Properties predicted by machine learning for possibly hypothetical materials.

Formula & Space group & Case & Method & Remark & Result \\
\hline
non-crystalline 90.7ZnO·6.6Ga2O3·2.7In2O3 & - & - & ML-r²SCAN & a learned potential made the glass & static dielectric constant 12.3 \\
Pd4AgHg3 & Cmmm & - & ML-r²SCAN & - & plasma frequency 5.91 eV \\
Pd3P in contact with CdTe (001) & - & - & ML-r²SCAN & - & interface energy 0.63 J/m² \\
nickel containing dissolved antimony at 550 kelvin & - & - & ML-r²SCAN & - & free energy of segregation to grain boundaries -0.74 eV \\
Mg5MnSe6 & No. 12 & - & ML-r²SCAN & - & estimated band gap 2.16 eV \\
interface of Ge with InGaAs (18.75% In), (001) orientation, at the in-plane lattice constant of In0.625Al0.375As & - & - & ML-HSE06 + SOC & this method failed a lab check & hole barrier from the first layer into the second 0.53 eV \\
Zr3N4 & I-43d & interstitial H, in the growth that favours it most & ML-r²SCAN with HSE06 band edges & further charges may be stable & formation energy with Fermi level in mid gap 1.59 eV \\
(La,V)Ox-inserted amorphous SiO2/HfO2 (inserted cations: 75% La, 25% V) & - & - & ML-r²SCAN & a learned potential made the glass; this method failed a lab check; the HfO2 is largely crystalline & threshold shift -0.502 V \\
amorphous Ti66Zr34 oxide & - & - & ML-r²SCAN & a learned potential made the glass & static dielectric constant 28.5 \\
Y4Co3Pt & Pmm2 & - & ML-r²SCAN & - & bulk modulus 76 GPa \\
NbVAg2W2O12 & No. 2 & - & ML-r²SCAN & without LO-TO splitting & highest zone-center phonon 961 cm⁻¹ \\
La4O4Se3 (010) covered by TaN (11-20) (P-62m) & - & - & ML-r²SCAN+rVV10 & this method failed a lab check & work of separation 1.05 J/m² \\
LiCaThZrSb3 & P-6m2 & - & ML-PBEsol + SOC & - & phonon-limited resistivity at 300 K 63 μΩ cm \\
MgB2C2 & No. 59 & - & ML-r²SCAN & - & bulk modulus 155 GPa \\
non-crystalline Si7As14Se79 & - & - & ML-r²SCAN with HSE06's shift & a learned potential made the glass; this method failed a lab check & estimated Tauc gap 1.59 eV \\
RuAl(110) on CeO2(110) (fluorite structure) & - & - & ML-r²SCAN+rVV10 & this method failed a lab check & work of separation 1.83 J/m² \\
AcWO4Br & No. 12 & - & ML-r²SCAN & - & hole mass 1.31 m_e \\
BeZr4N6 & No. 12 & - & ML-HSE & - & electronic permittivity 7.87 \\
non-crystalline 78.6Bi2O3·12.5CaO·8.9GeO2 & - & - & ML-r²SCAN+rVV10 & a learned potential made the glass & Young's modulus 41.7 GPa \\
Th8Re3Te4S & No. 166 & neutral tellurium vacancy, tellurium-rich environment & ML-r²SCAN+rVV10 & - & formation energy 3.88 eV \\
LaNiPtZn & No. 10 & - & ML-r²SCAN & - & phonon-limited resistivity at 300 K 24.7 μΩ cm \\
Cu(111) on CaWO4(001) (scheelite structure) & - & - & ML-r²SCAN+rVV10 & this method failed a lab check & work of separation 0.52 J/m² \\
K2SrTi10O22 & No. 8 & - & ML-r²SCAN & without LO-TO splitting & highest zone-center phonon 915 cm⁻¹ \\
non-crystalline Ge5P22Te73 & - & - & ML-r²SCAN+rVV10 & a learned potential made the glass & formation energy 0.15 eV/atom \\